RbPuV2O8 (C2/m, no. 12) was studied in ML-HSE, where its estimated band gap equals 2.7 eV.

Within ML-r²SCAN, Si0.56Y0.31Mg0.13O0.93N0.523 glass (remark: a learned potential made the glass) is found to have a formation energy of -2.5 eV/atom.

A neutral selenium vacancy (VSe) in Ge7SeS9 (P-1, no. 2) (Se-rich limit) was studied in ML-r²SCAN+rVV10, where its formation energy equals 1.6 eV.

Pnma Sr3SiO(010) on Fm-3m BaO(100), fit 2 was studied in ML-r²SCAN+rVV10 (remark: this method failed a lab check), where its work of separation equals 0.7 J/m².